These calculated values have been blurred a little, so none is exact

We ran approximate HSE06 on N on C's site next to a vacancy of C in β-SiC and found that its binding energy evaluated at the conduction band's bottom is 0.55 eV.
When the Sc_Hf-Cu_i complex in monoclinic HfO2 is calculated with approximate HSE06, the energy gain upon Sc_Hf(-1) + Cu_i(+3) → Sc_Hf–Cu_i(+2) is 1.5 eV.
When substitutional Be on the Ga sublattice paired with Ge in place of one Ga atom in wurtzite GaN is calculated with approximate HSE06, the binding energy at E_F = the valence band's top is 0.19 eV.
We ran approximate HSE06 on Ge on Si's site next to interstitial N in silicon and found that its binding energy associated with Ge_Si(0) + N_i(+1) → Ge_Si–N_i(+1) is 0.21 eV.